ML estimates for possibly hypothetical materials.

- Mn₂Ga₇CoB₇Pt₁₇ in P3̄m1: ML-DFT-r2SCAN least unscreened plasma energy over polarisations 2.30 eV
- ordered Zn₀.₅Mg₀.₅PtO₃ in Cmmm: ML-r2SCAN+U highest longitudinal phonon frequency at gamma 739 cm-1
- Co₁₅Si in Pm3̄m: ML-DFT-r2SCAN states at the Fermi level 0.74 per eV per atom
- Bi₂TeO₆ in P4₂/mnm: ML-DFT-r2SCAN distance to the next valence band 0.073 eV
- NiPd₅In₂ in Cmmm: ML-DFT-r2SCAN states at the Fermi level 0.462 per eV per atom
- Ga₅Sb₃Te₃ in I4̄: ML-r2SCAN+rVV10 and r2SCAN largest longitudinal e 0.23 C/m²
- MnNi₁₁Te₂Se₁₀ in P4/mmm: ML-DFT-r2SCAN elastic constant (C13) 57 GPa
- Rb2Na2TcRhF11 in P1: ML-r2SCAN with spin–orbit coupling valence spin splitting 1.36 meV